Values estimated by a neural network (not first-principles results).

ML-r²SCAN+rVV10 gives amorphous Al2O3-MgO-B2O3-TiO2 (21.5 mol% MgO, 13.2 mol% TiO2 and 9.9 mol% B2O3, balance Al2O3) (remark: a learned potential made the glass) an energy of formation from the elements of -3.12 eV per atom. ML-r²SCAN+rVV10 gives amorphous Si0.5Zr0.5O1.61N0.26 (remark: a learned potential made the glass) an energy of formation from the elements of -2.98 eV per atom. ML-r2SCAN gives amorphous Fe83B13Ta4 (remark: a learned potential made the glass) an energy of formation from the elements of 0.08 eV per atom. ML-r²SCAN+rVV10 gives amorphous Hf91Sn9 oxide (remark: a learned potential made the glass) an energy of formation from the elements of -3.54 eV per atom. ML-r²SCAN+rVV10 gives amorphous S46Te38Ge16 (remark: a learned potential made the glass) an energy of formation from the elements of -0.08 eV per atom. ML-r²SCAN+rVV10 predicts that amorphous La50Al29Hf21 oxynitride with 73% N (remark: a learned potential made the glass) has an energy of formation from the elements of -2.08 eV per atom. ML-r²SCAN+rVV10 gives amorphous SiO2-HfO2 (27 mol% HfO2, balance SiO2) (remark: a learned potential made the glass) an energy of formation from the elements of -3.13 eV per atom. ML-r²SCAN+rVV10 predicts that amorphous SiO2/Al2O3-doped Y2O3 (13.1 mol% SiO2 and 9.3 mol% Al2O3) (remark: a learned potential made the glass) has an energy of formation from the elements of -3.73 eV per atom. ML-r²SCAN+rVV10 predicts that amorphous C46Y35H19 (mass density 2.502 g cm⁻³) (remark: a learned potential made the glass) has an energy of formation from the elements of -0.31 eV per atom. ML-r²SCAN+rVV10 gives amorphous Te55Hf25S20 (remark: a learned potential made the glass) an energy of formation from the elements of -0.68 eV per atom. ML-r2SCAN gives amorphous Co50B19Si16Nb15 (remark: a learned potential made the glass) an energy of formation from the elements of -0.19 eV per atom. ML-r²SCAN+rVV10 predicts that amorphous TiO2-ZrO2 (37 mol% ZrO2, balance TiO2) (remark: a learned potential made the glass) has an energy of formation from the elements of -3.44 eV per atom. ML-r²SCAN+rVV10 predicts that amorphous Cu85Pb11Si4 oxide (remark: a learned potential made the glass) has an energy of formation from the elements of -1.21 eV per atom. ML-r²SCAN+rVV10 predicts that amorphous Hf0.86Zr0.14O1.41N0.4 (remark: a learned potential made the glass) has an energy of formation from the elements of -3.25 eV per atom. ML-r²SCAN+rVV10 gives amorphous Sn50Hf24In17Zn9 oxide (remark: a learned potential made the glass) an energy of formation from the elements of -2.24 eV per atom. ML-r²SCAN+rVV10 predicts that amorphous Al49Si18Ca18Mg15 oxynitride with 15% N (remark: a learned potential made the glass) has an energy of formation from the elements of -2.87 eV per atom. ML-r²SCAN+rVV10 gives amorphous C0.92H0.08 (mass density 2.408 g cm⁻³) (remark: a learned potential made the glass) an energy of formation from the elements of 0.54 eV per atom. ML-r²SCAN+rVV10 gives amorphous SiO2-SnO2-GeO2 (30 mol% SnO2 and 14 mol% GeO2, balance SiO2) (remark: a learned potential made the glass) an energy of formation from the elements of -2.37 eV per atom. ML-r²SCAN+rVV10 predicts that amorphous In0.81Sn0.12Ga0.07O1.56 (remark: a learned potential made the glass) has an energy of formation from the elements of -1.79 eV per atom. ML-r²SCAN+rVV10 gives amorphous Te38Se33Si29 (remark: a learned potential made the glass) an energy of formation from the elements of -0.17 eV per atom. ML-r²SCAN+rVV10 gives amorphous Si0.16B0.21C0.51N0.12 (mass density 3.029 g cm⁻³) (remark: a learned potential made the glass) an energy of formation from the elements of 0.15 eV per atom. ML-r²SCAN+rVV10 gives amorphous La2O3-HfO2-ZrO2 (27.7 mol% ZrO2 and 25.8 mol% La2O3, balance HfO2) (remark: a learned potential made the glass) an energy of formation from the elements of -3.75 eV per atom. ML-r²SCAN+rVV10 gives amorphous SiO2-TiO2-B2O3 (31 mol% TiO2 and 14.9 mol% B2O3, balance SiO2) (remark: a learned potential made the glass) an energy of formation from the elements of -2.93 eV per atom. ML-r²SCAN+rVV10 predicts that amorphous Y36Ge30Ta20Si14 oxide (remark: a learned potential made the glass) has an energy of formation from the elements of -2.93 eV per atom. ML-r²SCAN+rVV10 predicts that amorphous Te29Se71 (remark: a learned potential made the glass) has an energy of formation from the elements of 0.10 eV per atom. ML-r²SCAN+rVV10 predicts that amorphous Al0.72Ga0.28O0.8N0.47 (remark: a learned potential made the glass) has an energy of formation from the elements of -2.18 eV per atom. ML-r²SCAN+rVV10 gives amorphous C78H22 at 2.478 g/cm³ (remark: a learned potential made the glass) an energy of formation from the elements of 0.41 eV per atom. ML-r²SCAN+rVV10 predicts that amorphous Se61Ge24As15 (remark: a learned potential made the glass) has an energy of formation from the elements of -0.14 eV per atom. ML-r²SCAN+rVV10 predicts that amorphous Hf56Si31Sr13 oxide (remark: a learned potential made the glass) has an energy of formation from the elements of -3.46 eV per atom. ML-r²SCAN+rVV10 gives amorphous Al2O3-ZrO2-MgO-HfO2 (30.8 mol% MgO, 18.3 mol% Al2O3 and 14.2 mol% HfO2, balance ZrO2) (remark: a learned potential made the glass) an energy of formation from the elements of -3.39 eV per atom. ML-r²SCAN+rVV10 gives amorphous Si28H36N25Co11 at 2.465 g/cm³ (remark: a learned potential made the glass) an energy of formation from the elements of -0.46 eV per atom. ML-r²SCAN+rVV10 gives amorphous Al2O3-HfO2-ZrO2-SiO2 (29 mol% Al2O3, 12.9 mol% ZrO2 and 10.3 mol% SiO2, balance HfO2) (remark: a learned potential made the glass) an energy of formation from the elements of -3.44 eV per atom.